Machine-learning estimates, not calculations

At the ML-estimated r²SCAN+rVV10 level, orthorhombic RbO (011) covered by monoclinic NbAs2 (20-1) (remark: this method failed a lab check: work of separation) shows a separation work of 0.6 J/m^2.

According to ML-estimated r²SCAN+rVV10, cubic YIr2 (110) covered by cubic LuRh2 (110) has a separation work of 5 J/m^2.